{"formula": "Hf32N31", "sg": "Pm-3m", "xc": "ML-DFT (r2SCAN)", "predicted band gap [eV]": 0.00}
{"formula": "F6NbSn", "sg": "R-3", "case": "(10-11) face, from the bulk band edges", "xc": "ML-DFT (r2SCAN)", "ionization energy [eV]": 5.17}
{"formula": "ZnGa2O4", "sg": "Fd-3m", "case": "F on O's site", "xc": "ML-r2SCAN with HSE06 band edges", "remark": "further charges may be stable", "transition level above valence band (+1/0) [eV]": 4.38}
{"formula": "single-layer MoSi2N4 in contact with TiS2", "xc": "ML-r2SCAN+rVV10 with HSE06 band edges", "remark": "this method failed a lab check", "electron barrier [eV]": 1.94}